Estimates for ideal, clean interfaces

Zr5Si3(10-10) [P63/mcm] covered by Rh(110) [Fm-3m] by estimated r2SCAN+rVV10 -> work per unit area to separate the interface into two free surfaces 5.21 J m⁻²
Pd7Se2(001) [P21/c] covered by V3Sn(100) [Pm-3n] by estimated r2SCAN+rVV10 -> work per unit area to separate the interface into two free surfaces 3.8 J m⁻²
Cmcm TaB(111) on Pm-3m NbIr3(100) by estimated r2SCAN+rVV10 -> work per unit area to separate the interface into two free surfaces 5.87 J m⁻²
CdSe(0001)B [P63mc] covered by AlSb(111)B [F-43m] by estimated r2SCAN+rVV10 -> work per unit area to separate the interface into two free surfaces 1.05 J m⁻²
Sm(0001) [P63/mmc] covered by TiGa3(101) [I4/mmm] by estimated r2SCAN+rVV10 -> work per unit area to separate the interface into two free surfaces 2.7 J m⁻²
Fd-3m LaMg2(100) on Fm-3m CoSi2(111) by estimated r2SCAN+rVV10 -> work per unit area to separate the interface into two free surfaces 2.77 J m⁻²
Ca3BiN(100) [Pm-3m] covered by BaBr2(100) [Pnma] by estimated r2SCAN+rVV10 -> work per unit area to separate the interface into two free surfaces 0.87 J m⁻²
CrO2(101) [P42/mnm] covered by Ag(110) [Fm-3m] by estimated r2SCAN+rVV10 -> work per unit area to separate the interface into two free surfaces 1.57 J m⁻²
LaZn(110) [Pm-3m] covered by RuAl(100) [Pm-3m] by estimated r2SCAN+rVV10 -> work per unit area to separate the interface into two free surfaces 4.29 J m⁻²
KMgH3(110) [Pm-3m] covered by Ru(0001) [P63/mmc] by estimated r2SCAN+rVV10 (remark: this method failed a lab check: work of separation) -> work per unit area to separate the interface into two free surfaces 1.92 J m⁻²
Fe(110) [Im-3m] covered by Pd2B(110) [Pnnm] by estimated r2SCAN+rVV10 -> work per unit area to separate the interface into two free surfaces 3.41 J m⁻²
Pt(111) on Ta-ended Ta2B(001) (CuAl2 structure) by estimated r2SCAN+rVV10 (remark: this method has passed no lab check, and failed one on pairs that react) -> reversible work per unit area to separate the interface into two free surfaces 6.01 J m⁻²
Fm-3m HfN(100) on C2/c Pd5B2(201) by estimated r2SCAN+rVV10 -> work per unit area to separate the interface into two free surfaces 3 J m⁻²
Sb(0001) on WSi-ended W5Si3(110) (W5Si3 structure) by estimated r2SCAN+rVV10 (remark: this method has passed no lab check, and failed one on pairs that react) -> reversible work per unit area to separate the interface into two free surfaces 2.21 J m⁻²
NdTe(100) [Fm-3m] covered by NbRu(110) [P4/mmm] by estimated r2SCAN+rVV10 -> work per unit area to separate the interface into two free surfaces 2.31 J m⁻²
HoTl(110) [Pm-3m] covered by Cd(10-11) [P63/mmc] by estimated r2SCAN+rVV10 -> work per unit area to separate the interface into two free surfaces 1.63 J m⁻²
GaAs(111)B [F-43m] covered by Th3N4(0001) [R-3m] by estimated r2SCAN+rVV10 -> work per unit area to separate the interface into two free surfaces 1.34 J m⁻²
KYS2(0001) [R-3m] covered by Nb(111) [Im-3m] by estimated r2SCAN+rVV10 (remark: this method failed a lab check: work of separation) -> work per unit area to separate the interface into two free surfaces 0.33 J m⁻²
Y4C5(010) [Pbam] covered by Hf(10-10) [P63/mmc] by estimated r2SCAN+rVV10 -> work per unit area to separate the interface into two free surfaces 3.68 J m⁻²
ZrO2(110) (polar orthorhombic hafnia structure)/Sc(0001) interface by estimated r2SCAN+rVV10 (remark: this method failed a lab check: a work of adhesion's change between two substrates) -> reversible work per unit area to separate the interface into two free surfaces 2.38 J m⁻²
V3Ge(110) [Pm-3n] covered by Ag3Sn(100) [Pmmn] by estimated r2SCAN+rVV10 -> work per unit area to separate the interface into two free surfaces 3.06 J m⁻²
Sr2Si(100) [Pnma] covered by Pb3O4(100) [Pbam] by estimated r2SCAN+rVV10 -> work per unit area to separate the interface into two free surfaces 1.73 J m⁻²
I4/mmm Pt2Si(100) on R32 Ni3S2(21-31) by estimated r2SCAN+rVV10 -> work per unit area to separate the interface into two free surfaces 1.51 J m⁻²
SrCl2(111) [Fm-3m] covered by CuAu3(111) [Pm-3m] by estimated r2SCAN+rVV10 (remark: this method failed a lab check: work of separation) -> work per unit area to separate the interface into two free surfaces 0.42 J m⁻²
SrZn2As2(0001) [P-3m1] covered by SrNb4O6(001) [P4/mmm] by estimated r2SCAN+rVV10 (remark: this method failed a lab check: work of separation) -> work per unit area to separate the interface into two free surfaces 1.05 J m⁻²
Pm-3m PrHg(100) on Cm InGa3N4(010) [wurtzite (11-20)] by estimated r2SCAN+rVV10 (remark: this method failed a lab check: work of separation) -> work per unit area to separate the interface into two free surfaces 3.08 J m⁻²
Ho(0001) [P63/mmc] covered by Ru7B3(0001) [P63mc] by estimated r2SCAN+rVV10 -> work per unit area to separate the interface into two free surfaces 4.77 J m⁻²
PaAs2(001) [P4/nmm] covered by InTe(100) [Fm-3m] by estimated r2SCAN+rVV10 -> work per unit area to separate the interface into two free surfaces 0.7 J m⁻²
Bi2GeTe4(0001) [R-3m] covered by Sb(0001) [R-3m] by estimated r2SCAN+rVV10 (remark: this method failed a lab check: work of separation) -> work per unit area to separate the interface into two free surfaces 0.37 J m⁻²
Ir3Si(110) [I4/mcm] covered by CoAl(110) [Pm-3m] by estimated r2SCAN+rVV10 -> work per unit area to separate the interface into two free surfaces 4.92 J m⁻²
AgScO2(0001) [R-3m] covered by NiSi2(111) [Fm-3m] by estimated r2SCAN+rVV10 (remark: this method failed a lab check: work of separation) -> work per unit area to separate the interface into two free surfaces 1.99 J m⁻²
YAg(111) [Pm-3m] covered by IrO2(110) [P42/mnm] by estimated r2SCAN+rVV10 -> work per unit area to separate the interface into two free surfaces 4.31 J m⁻²